At the ML-DFT-HSE06 level, triclinic Ba₄Be₄HfO₂₄Zr₇ (space group P1) shows a clamped-ion dielectric permittivity ε(∞) of 3.92. At the ML-DFT-HSE06 level, triclinic BrCl₇Ti₃ (space group P1) shows a clamped-ion dielectric permittivity ε(∞) of 3.70.